Surrogate-model predictions

Calculations on HoHg(110)/B6O(01-12) with estimated r²SCAN+rVV10 (remark: this method failed a lab check: work of separation) yield a W_sep of 3.06 J/m^2.
With estimated r²SCAN+rVV10, we obtain for HoTl(100)/RuO2(100) a W_sep of 5.49 J/m^2.
Calculations on SrNbO3(010)/Pd3Sn(100) with estimated r²SCAN+rVV10 yield a W_sep of 2.76 J/m^2.
With estimated r²SCAN+rVV10, we obtain for P63/mmc Tm(0001) on R-3m BaSiF6(11-20) (remark: this method failed a lab check: work of separation) a W_sep of 1.17 J/m^2.